Q: What does ML-r2SCAN give for Ag4TeO5 (P-1)?
A: The minimum lattice thermal conductivity κ_min is 0.64 W/(m·K).

Q: What does ML-r2SCAN give for S3Au2Al2 (C2/m)?
A: The minimum lattice thermal conductivity κ_min is 0.53 W/(m·K).